Surrogate-model predictions

With ML-predicted r2SCAN+rVV10, we obtain for the fcc Ag(110)/orthorhombic ZrPtGe(101) interface a separation work of 2.12 J m⁻².
Calculations on the tetragonal V₃B₂(201)/trigonal NiTe₂(0001) interface with ML-predicted r2SCAN+rVV10 yield a separation work of 2.11 J m⁻².
With ML-predicted r2SCAN+rVV10, we obtain for the antiperovskite Ti₃InN(111)/hexagonal TiB₂(0001) interface a separation work of 6.58 J m⁻².
With ML-predicted r2SCAN+rVV10, we obtain for Fm-3m Ag(111) on Pm-3m VTc(111) a separation work of 2.73 J m⁻².
Calculations on Pm-3m TmMg(100) on P63/mcm Ta5N6(0001) with ML-predicted r2SCAN+rVV10 yield a separation work of 3.22 J m⁻².
Calculations on the cubic AlAs(111)B/tetragonal K₂PdCl₄(100) interface with ML-predicted r2SCAN+rVV10 yield a separation work of 0.45 J m⁻².
With ML-predicted r2SCAN+rVV10, we obtain for the tetragonal SrWO₄(001)/monoclinic BiO₂(100) interface a separation work of 0.3 J m⁻².
Calculations on the triclinic CaGe₂O₅(100)/orthorhombic TlI(010) interface with ML-predicted r2SCAN+rVV10 yield a separation work of 0.47 J m⁻².
Calculations on the hexagonal LaZn₅(11-21)/wolframite InNbO₄(010) interface with ML-predicted r2SCAN+rVV10 (remark: this method failed a lab check: work of separation) yield a separation work of 1.77 J m⁻².
Calculations on Cmcm ScGe(111) on P63/mmc Hf(0001) with ML-predicted r2SCAN+rVV10 yield a separation work of 3.12 J m⁻².
Calculations on Fm-3m LiCl(100) on Pmc21 InGaN2(100) [wurtzite (11-20)] with ML-predicted r2SCAN+rVV10 yield a separation work of 0.6 J m⁻².
With ML-predicted r2SCAN+rVV10, we obtain for the tetragonal FePt(101)/rhombohedral Sb₂TeSe₂(0001) interface (remark: this method failed a lab check: work of separation) a separation work of 1.09 J m⁻².
With ML-predicted r2SCAN+rVV10, we obtain for the orthorhombic FeP₂(010)/rhombohedral CsICl₂(01-12) interface a separation work of 0.46 J m⁻².
Calculations on the hexagonal NbB₂(0001)/cubic Li₃Sb(111) interface with ML-predicted r2SCAN+rVV10 (remark: this method failed a lab check: work of separation) yield a separation work of 1.65 J m⁻².
With ML-predicted r2SCAN+rVV10, we obtain for the cubic HfB₁₂(110)/hexagonal ScB₂(11-20) interface a separation work of 4.66 J m⁻².
With ML-predicted r2SCAN+rVV10, we obtain for Pm-3m HfRu(111) on Fm-3m Cu(100) a separation work of 3.59 J m⁻².
Calculations on the tetragonal MoSi₂(110)/cubic CdTe(111)B interface with ML-predicted r2SCAN+rVV10 (remark: this method failed a lab check: work of separation) yield a separation work of 1.38 J m⁻².
Calculations on the hexagonal PdTe(0001)/tetragonal BaO₂(110) interface with ML-predicted r2SCAN+rVV10 (remark: this method failed a lab check: work of separation) yield a separation work of 0.62 J m⁻².
With ML-predicted r2SCAN+rVV10, we obtain for the hexagonal GaN(10-10)/orthorhombic Ba₂ZnAs₂(110) interface a separation work of 0.89 J m⁻².
With ML-predicted r2SCAN+rVV10, we obtain for the perovskite CaSnO₃(001)/hexagonal MoS₂(0001) interface a separation work of 0.4 J m⁻².
Calculations on the orthorhombic MoP₂(021)/fluorite-type NiSi₂(111) interface with ML-predicted r2SCAN+rVV10 yield a separation work of 1.99 J m⁻².
Calculations on the bcc Ra(110)/cubic TbHg(111) interface with ML-predicted r2SCAN+rVV10 yield a separation work of 1.26 J m⁻².
Calculations on the cubic LaNi₂(110)/hexagonal TaB₂(10-11) interface with ML-predicted r2SCAN+rVV10 yield a separation work of 3.18 J m⁻².
With ML-predicted r2SCAN+rVV10, we obtain for the TiSi₂(001) (Fddd)/trigonal TiTe₂(0001) interface a separation work of 0.95 J m⁻².
Calculations on the hexagonal Ti(0001)/cubic LaZn(100) interface with ML-predicted r2SCAN+rVV10 yield a separation work of 3.17 J m⁻².
Calculations on the trigonal SiTe₂(01-11)/M'-GdTaO₄(001) interface with ML-predicted r2SCAN+rVV10 (remark: this method failed a lab check: work of separation) yield a separation work of 0.7 J m⁻².
Calculations on the fcc Pt(100)/β′-NbRu(101) interface with ML-predicted r2SCAN+rVV10 yield a separation work of 5.47 J m⁻².
Calculations on the orthorhombic NbB(001)/orthorhombic BaZnOS(010) interface with ML-predicted r2SCAN+rVV10 (remark: this method failed a lab check: work of separation) yield a separation work of 1.05 J m⁻².
With ML-predicted r2SCAN+rVV10, we obtain for the orthorhombic ThSe₂(100)/stannite Cu₂CdSnTe₄(001) interface a separation work of 0.35 J m⁻².
Calculations on R-3 Y6WO12(11-20) on Fm-3m CaTe(100) with ML-predicted r2SCAN+rVV10 yield a separation work of 0.88 J m⁻².
With ML-predicted r2SCAN+rVV10, we obtain for the L12 ThRh₃(100)/rhombohedral CuAlO₂(01-12) interface (remark: this method failed a lab check: work of separation) a separation work of 1.6 J m⁻².
Calculations on the tetragonal Cs₂HgO₂(101)/tetragonal MgH₂(100) interface with ML-predicted r2SCAN+rVV10 yield a separation work of 0.21 J m⁻².